| Crystal | Space group | Method | Remark | Result |
|---|---|---|---|---|
| TbWSi4 | Pbam | ML-r2SCAN meta-GGA | 4f levels left out | estimated band gap 0.00 eV |
| BaF2(111) [Fm-3m] on a MgO(100) [Fm-3m] substrate | - | ML-r²SCAN+rVV10 | this method failed a lab check | W_sep 0.47 J/m² |
| HfMoO5 | C2/c | ML-r²SCANh | - | enthalpy of formation -2.72 eV per atom |
| monoclinic Mg2ZrVO6 | Cc | ML-HSE06 hybrid DFT | - | estimated band gap 2.93 eV |